Estimates for ideal, clean interfaces

crystal	theory	remark	work of separation [J/m²]
P3121 barium zincate (10-10) with an I-42d cadmium tin arsenide (101) overlayer	ML-predicted r2SCAN+rVV10	-	0.98
P-3m1 BaMg2As2 (10-11) with a Fd-3m carbon (100) overlayer	ML-predicted r2SCAN+rVV10	-	1.37
Pnnm calcium bromide (100) with a P4/mmm FeNi (100) overlayer	ML-predicted r2SCAN+rVV10	this method failed a lab check: work of separation	0.59
Fdd2 Sr3P4 (110) with a P4/mmm Sr2Nb5O9 (001) overlayer	ML-predicted r2SCAN+rVV10	this method failed a lab check: work of separation	1.07
Pca21 zirconia (110) with a Pm-3m iron rhodium (110) overlayer	ML-predicted r2SCAN+rVV10	this method failed a lab check: work of separation	1.84
Fm-3m Cu(110) on I41/a BaMoO4(101)	ML-predicted r2SCAN+rVV10	this method failed a lab check: work of separation	0.81
Fm-3m Cs2TeCl6(111) on P21/m V2O5(001)	ML-predicted r2SCAN+rVV10	-	0.21
I4/mmm OsAl2(110) on Cmmm CdUO4(010)	ML-predicted r2SCAN+rVV10	-	1.43